SmTiO2N [P21] | ML-GW (G0W0@r²SCAN) (remark: 4f levels left out) | predicted Eg: 3.0 eV
WTe2 (001) (Pmn21) on a HfSiO4 (100) (I41/amd) substrate | ML-r²SCAN+rVV10 (remark: this method failed a lab check) | work per unit area to separate the interface into two free surfaces: 0.3 J/m²